Surrogate-model predictions

compound  symmetry  system  functional  result
4H-SiC  P63mc  P substituting for Si directly beside an empty C lattice site  estimated HSE06  pair binding energy (P_Si(+1) + v_C(+1) → P_Si–v_C(+2)) 0.36 eV
α-Al2O3  R-3c  Ba on Al's site next to Li on Al's site  surrogate HSE06  binding energy with the Fermi level at mid-gap -0.51 eV
α-quartz SiO2  P3221  nearest-neighbor pair of a lithium interstitial and an extra, interstitial lithium atom  estimated HSE06  energy lowering upon pairing, Li_i(+1) + Li_i(+1) → Li_i–Li_i(+2) -1.17 eV
diamond cubic Si  -  interstitial Co adjacent to the Sb_Si substitutional defect  ML-HSE06  energy lowering upon pairing, Sb_Si(+1) + Co_i(0) → Sb_Si–Co_i(+1) -0.11 eV
monoclinic Ga2O3  -  complex of Zn on the Ga site and an O interstitial  surrogate HSE06  binding energy (positive if they attract) (between neutral defects) 1.29 eV
monoclinic ZrO2  P21/c  In on the Zr site beside a Hf_Zr substitution  ML-estimated HSE06  fixed-charge binding energy for Hf_Zr(0) + In_Zr(0) → Hf_Zr–In_Zr(0) -0.02 eV
alpha-quartz GeO2  -  La_Ge-Mg_Ge pair  surrogate HSE06  binding energy, neutral complex from neutral partners 2.36 eV
zinc-blende ZnSe  -  Te_Se substitutional defect directly beside the O-on-Se substitution  ML-HSE06  neutral binding energy 0.21 eV
InGaZnO4  P2/m  empty In lattice site adjacent to the Fe-on-Zn substitution, an ordered alloy  ML-HSE06  binding energy (attraction positive) for Fe_Zn(+1) + v_In(-2) → Fe_Zn–v_In(-1) 0.9 eV
2H-AlN  -  1NN complex of the As_Al substitutional defect with the Li-on-Al substitution  estimated HSE06  binding energy (attraction positive) for As_Al(0) + Li_Al(-2) → As_Al–Li_Al(-2) 0.34 eV
ZrSiO4  I41/amd  Sb on the Si sublattice adjacent to the Al-on-Zr substitution  estimated HSE06  association energy for Al_Zr(0) + Sb_Si(+1) → Al_Zr–Sb_Si(+1) 0.38 eV
zinc-blende GaSb  -  As_Ga-H_i pair  estimated HSE06  equilibrium binding energy at mid-gap 1 eV
2H-MoS2  P63/mmc  Na_i defect and the C_S substitutional defect on neighbouring sites  surrogate HSE06  energy gain upon C_S(-2) + Na_i(+1) → C_S–Na_i(-1) 1.45 eV
HfO2  Pca21  Zr atom occupying a Hf site beside As substituting for Hf  surrogate HSE06  binding energy (positive if they attract) (between neutral defects) 0.05 eV
h-BN  P63/mmc  C substituting for B with a single K interstitial as its nearest neighbour  surrogate HSE06  binding energy associated with C_B(0) + K_i(0) → C_B–K_i(0) 2.03 eV
wurtzite GaN  -  C on N's site next to Ta on Ga's site  estimated HSE06  binding energy (Fermi level at mid-gap) 1.41 eV